- triclinic C15H12N4OS (space group P1, triclinic): ML-r2SCAN+rVV10 me* 6.5 mₑ
- triclinic Ca3Al3N5 (space group P1, triclinic): ML-GW (G0W0 from r2SCAN) estimated band gap 4.22 eV
- P63/mcm Nb5N6(0001) on Pm-3m CsAu(110): ML-r2SCAN+rVV10 with HSE06 band edges (remark: this method failed a lab check) barrier height ΦBn -0.24 eV
- CdTe/Hg0.125Cd0.875Te on CdTe(001): ML-HSE06 + spin-orbit coupling (remark: this method failed a lab check) conduction-band edge of Hg0.125Cd0.875Te above that of CdTe -0.17 eV
- Sr3Au11 (space group Immm): ML-r²SCAN electrical resistivity at 300 K 23.0 micro-ohm cm
- crystalline Ag3TaN4 electrode on a-Al2O3, with 7 O/nm² at the interface: ML-r²SCAN (remark: a learned potential made the glass) unrelaxed interfacial separation energy per unit area 2.27 J m⁻²
- orthorhombic Mg2Co3 (100) (space group Fdd2, orthorhombic): ML-r2SCAN+rVV10 electron work function 3.82 eV
- triclinic Li10HfPaS10 (space group P-1, triclinic): ML-r²SCAN modulus of elasticity in shear 22.5 GPa
- hexagonal Pd2InTe (space group P-6m2, hexagonal): ML-r2SCAN+rVV10 modulus of elasticity in shear 31.4 GPa
- rhombohedral GaMo4Se8: ML-r2SCAN and r2SCAN+rVV10 static dielectric constant 13.2
- palladium(111) deposited on Ti-terminated titanium silicon carbide (0001): ML-r2SCAN+rVV10 (remark: this method failed a lab check) work of separation W_sep 5.64 J m⁻²
- amorphous In–Ga–Sn–Si–O (21.8 at.% In, 7.6 at.% Ga, 5.7 at.% Sn, 3.1 at.% Si and 61.8 at.% O): ML-r²SCAN (remark: a learned potential made the glass) static dielectric constant ε0 14.1
- amorphous Hf–Nb–La–Si–O (23.88 at.% Hf, 4.64 at.% Nb, 3.65 at.% La, 1 at.% Si and 66.83 at.% O): ML-r2SCAN+rVV10 (remark: a learned potential made the glass) modulus of elasticity 126 GPa
- gallium(II) sulfide (0001) on top of KYS2(0001): ML-r2SCAN+rVV10 (remark: this method failed a lab check) work of separation W_sep 0.21 J m⁻²
- orthorhombic LaZr2Pb (001) (space group Cmcm, orthorhombic): ML-RPBE RPBE ΔE_ads(*S) -3.42 eV
- monoclinic AlGeP (space group C2, monoclinic): ML-r²SCAN modulus of elasticity in shear 50 GPa